A fitted model's guesses for possibly hypothetical materials (not first-principles results):

Task: estimate the ML-r2SCAN+rVV10 with HSE06 band edges result for Pm-3m TmIn3(110) on Pca21 ZrO2(210), fit 2 (remark: this method failed a lab check; 4f levels left out).
Answer: electron barrier 0.9 eV

Task: estimate the ML-r2SCAN+rVV10 with HSE06 band edges result for LaB6(111)/OsAs2(101) (remark: this method failed a lab check).
Answer: electron barrier 0.7 eV

Task: estimate the ML-r2SCAN+rVV10 with HSE06 band edges result for Ni3Sn4(001)/RbSmSe2(10-14) (remark: this method failed a lab check; 4f levels left out).
Answer: electron barrier 0.9 eV

Q: What does ML-r2SCAN+rVV10 with HSE06 band edges give for I4/mcm CoSn2(100) on P63mc CdS(11-20) (remark: this method failed a lab check)?
A: The electron barrier is 0.3 eV.

Q: What does ML-r2SCAN+rVV10 with HSE06 band edges give for SrNbO3(010)/CaO(100) (remark: this method failed a lab check)?
A: The electron barrier is 1.3 eV.

Task: estimate the ML-r2SCAN+rVV10 with HSE06 band edges result for Fe(110)/CaZrO3(010) (remark: this method failed a lab check).
Answer: electron barrier 1.9 eV

Task: estimate the ML-r2SCAN+rVV10 with HSE06 band edges result for V3S(100)/CsPbF3(100) (remark: this method failed a lab check).
Answer: electron barrier 1.3 eV

Task: estimate the ML-r2SCAN+rVV10 with HSE06 band edges result for Al(111)/Sr4As2O(001) (remark: this method failed a lab check).
Answer: electron barrier 0.5 eV

Task: estimate the ML-r2SCAN+rVV10 with HSE06 band edges result for I4/mmm In(001) on P63/mmc MoTe2(0001) (remark: this method failed a lab check).
Answer: electron barrier 0.3 eV

Q: What does ML-r2SCAN+rVV10 with HSE06 band edges give for Cs(110)/BeSe(110) (remark: this method failed a lab check)?
A: The electron barrier is 0.4 eV.

Q: What does ML-r2SCAN+rVV10 with HSE06 band edges give for ScRh3(100)/CaCl2(010) (remark: this method failed a lab check)?
A: The electron barrier is 2.9 eV.

Q: What does ML-r2SCAN+rVV10 with HSE06 band edges give for R-3m Bi3Se4(0001) on F-43m ZnS(111)A, fit 2 (remark: this method failed a lab check)?
A: The electron barrier is 2.2 eV.